Estimates, from a fitted model

# ML-estimated band gap [eV]; ML-estimated bulk modulus K [GPa]; ML-estimated heat of formation [eV/atom]
EuCdGe0.85Si0.15S4 = 2.54 45.3 -1.21
BaRbAlS3 (barium rubidium aluminum sulfide) = 4.12 26.7 -1.88
Cu2Hg0.99Zn0.01GeS4 = 1.38 75 -0.39
K2Al1.4Ga0.6SnS6 = 2.76 21.1 -1.20
NbI1.75Cr0.25O = 0.67 34.6 -1.39
Ge0.974Ti0.026O2 = 4.63 99 -1.98
LaS3Y [Pnma] = 2.32 75 -2.42
Ge0.94Si0.06 = 0.78 76 -0.03
Li3.7Tl1.3MoO6 (lithium thallium molybdenum oxide) = 3.25 50 -1.94
NaNiZrSe3 [Cmcm] = 0.64 42.0 -1.16
AgGaSiS4 = 3.44 45.2 -0.76
BaLa0.96Ce0.04BS4 = 3.24 45.4 -1.85
Sr3In2(PO4)4 = 4.35 77 -2.81
Li2Mn0.05Mg0.95TiO4 = 3.13 128 -2.92
As2PdS6Tl2 = 1.56 22.4 -0.28
RbBi5S8 = 1.02 34.6 -0.46